Calculated results with some random noise added

Formula	Space group	Case	Functional	Remark	Result
HfO2	Pca21	C migration by the interstitial mechanism, polar orthorhombic, charge +4	approximate HSE06	-	migration barrier along [0 0 1] 0.65 eV
α-quartz SiO2	P3221	S on O's site next to a vacancy of Si	approximate HSE06	S_O–v_Si(-4) may not be converged; v_Si(-4) may not be converged	E$_{bind}$ (($\mathrm{S_{O}}$-$\mathrm{V_{Si}}$)$^{4-}$ from $\mathrm{S_{O}}^{0}$ + $\mathrm{V_{Si}}^{4-}$, energy released on pairing) 1.68 eV
B4 zinc monoxide	-	defect pair of a vacancy on the O sublattice and Cu substituting for Zn	approximate HSE06	-	E$_{bind}$ (($\mathrm{Cu_{Zn}}$-$\mathrm{V_{O}}$)$^{2+}$ from $\mathrm{Cu_{Zn}}^{0}$ + $\mathrm{V_{O}}^{2+}$, energy released on pairing) 0.71 eV
β-gallium sesquioxide	-	defect pair of N substituting for O and Li substituting for Ga	approximate HSE06	Li_Ga–N_O(+5) has rearranged away from the named sites; the host may rearrange around Li_Ga–N_O(+5); Li_Ga–N_O(+5) may not be converged	E$_{bind}$ (($\mathrm{Li_{Ga}}$-$\mathrm{N_{O}}$)$^{5+}$ from $\mathrm{Li_{Ga}}^{+}$ + $\mathrm{N_{O}}^{4+}$, energy released on pairing) 4.15 eV
4H-carborundum	-	defect pair of Ga substituting for Si and F substituting for C	approximate HSE06	-	E$_{bind}$ (Fermi energy at the valence band edge, energy released on pairing) 1.98 eV
2H-aluminium nitride	-	defect pair of a vacancy on the N sublattice and Be substituting for Al	approximate HSE06	-	E$_{bind}$ (($\mathrm{Be_{Al}}$-$\mathrm{V_{N}}$)$^{+}$ from $\mathrm{Be_{Al}}^{0}$ + $\mathrm{V_{N}}^{+}$, energy released on pairing) 1.98 eV
α-Al2O3	R-3c	interstitial O next to interstitial O	approximate HSE06	-	E$_{bind}$ (($\mathrm{O_{i}}$-$\mathrm{O_{i}}$)$^{2+}$ from $\mathrm{O_{i}}^{+}$ + $\mathrm{O_{i}}^{+}$, energy released on pairing) 0.35 eV
zinc-blende indium monophosphide	-	defect pair of S substituting for P and a P-on-In antisite defect	approximate HSE06	-	E$_{bind}$ (($\mathrm{P_{In}}$-$\mathrm{S_{P}}$)$^{+}$ from $\mathrm{P_{In}}^{0}$ + $\mathrm{S_{P}}^{+}$, energy released on pairing) 1.33 eV